Hg3SbSe4I (space group P63mc) by ML-HSE06 => refractive index anisotropy (Δn) 0.387
PaRb₃S₈ (space group No. 121) by ML-r2SCAN and r2SCAN+rVV10 => refractive index anisotropy (Δn) 0.269
AlS₅ScZn₂ (space group No. 1) by ML-r2SCANh, of the electrons alone, at long wavelengths => refractive index anisotropy (Δn) 0.069
F₇PtSc (space group No. 8) by ML-r2SCAN0, of the electrons alone, at long wavelengths => refractive index anisotropy (Δn) 0.041
YGaO3 (space group R-3c) by ML-HSE06 => refractive index anisotropy (Δn) 0.059
LiS₂Sm (space group No. 166) by ML-r2SCAN => refractive index anisotropy (Δn) 0.219
F₂NiO₃Y₂ (space group No. 66) by ML-HSE06 => refractive index anisotropy (Δn) 0.082
BaBiO₆P (space group No. 1) by ML-r2SCAN => refractive index anisotropy (Δn) 0.193
FKMgO₃Si (space group No. 188) by ML-HSE06 => refractive index anisotropy (Δn) 0.010
Nb₂O₁₅Pd₂Pr₂W (space group No. 227) by ML-HSE06 => refractive index anisotropy (Δn) 0.001
Lu₂O₇SnTi (space group No. 74) by ML-HSE06 => refractive index anisotropy (Δn) 0.036
TbLiSe2 (space group I41md) by ML-HSE06 => refractive index anisotropy (Δn) 0.057